Approximate values from a learned model for possibly hypothetical materials (not simulated directly).

- CoGa2Al [Cmmm]: ML-r²SCAN wavelength of the reflectance dip 510 nm
- InB2 [R-3m]: ML-r²SCAN wavelength of the reflectance dip 481 nm
- Zr7Ir2Te2 [Imm2]: ML-r²SCAN wavelength of the reflectance dip 448 nm
- Ti2Mg2Zn [Immm]: ML-r²SCAN wavelength of the reflectance dip 459 nm
- CaAg2Si2 [P4/nmm]: ML-r²SCAN wavelength of the reflectance dip 471 nm
- LaYIn2 [P4/mmm]: ML-r²SCAN wavelength of the reflectance dip 611 nm
- SiHfVCo [I-4m2]: ML-r²SCAN wavelength of the reflectance dip 515 nm
- SrGa2B2C [I4/mmm]: ML-r²SCAN wavelength of the reflectance dip 485 nm
- Hf3Co2Ir [P4/mmm]: ML-r²SCAN wavelength of the reflectance dip 573 nm
- La2AgCu3Zn4 [P-4m2]: ML-r²SCAN wavelength of the reflectance dip 460 nm
- Ti5Re6Cu [Immm]: ML-r²SCAN wavelength of the reflectance dip 502 nm
- AuCuGe2Te4 [Fmm2]: ML-r2SCAN+rVV10 wavelength of the reflectance dip 541 nm
- F3Ga3Al8 [Immm]: ML-r²SCAN wavelength of the reflectance dip 610 nm
- PdCu5Sb3 [Pmmn]: ML-r²SCAN wavelength of the reflectance dip 494 nm
- HfNi3 [P63/mmc]: ML-r²SCAN wavelength of the reflectance dip 508 nm
- YZr8Al3 [P4/mmm]: ML-r²SCAN wavelength of the reflectance dip 476 nm
- Ba3SnN [Pm-3m]: ML-r²SCAN wavelength of the reflectance dip 535 nm
- ZrIn6 [Fm-3m]: ML-r²SCAN wavelength of the reflectance dip 541 nm
- La2GaCu6 [P6/mmm]: ML-r²SCAN wavelength of the reflectance dip 470 nm
- Ca3Pt2Cu3 [P-62m]: ML-r²SCAN wavelength of the reflectance dip 482 nm
- SrAg2Rh9 [R-3m]: ML-r²SCAN wavelength of the reflectance dip 464 nm
- AuSn5Ir4 [I4/mmm]: ML-r²SCAN wavelength of the reflectance dip 462 nm
- Au3PdS8 [C2/m]: ML-r2SCAN+rVV10 wavelength of the reflectance dip 525 nm
- YIr6Ge3Si [P-6m2]: ML-r²SCAN wavelength of the reflectance dip 553 nm
- ScTaZr [P4/nmm]: ML-r²SCAN wavelength of the reflectance dip 449 nm
- YPtGa4 [P4/nmm]: ML-r²SCAN wavelength of the reflectance dip 569 nm
- CaRhSi [Imma]: ML-r²SCAN wavelength of the reflectance dip 499 nm
- BaAuNi2 [P4/mbm]: ML-r²SCAN wavelength of the reflectance dip 513 nm
- CaZrIr2Al [I-4m2]: ML-r²SCAN wavelength of the reflectance dip 542 nm
- Sc3ZrPd4 [P4/mmm]: ML-r²SCAN wavelength of the reflectance dip 435 nm
- In16Te21As8S3 [C2/m]: ML-r2SCAN+rVV10 wavelength of the reflectance dip 518 nm
- Y3IrGa3Fe2 [P-62m]: ML-r²SCAN wavelength of the reflectance dip 498 nm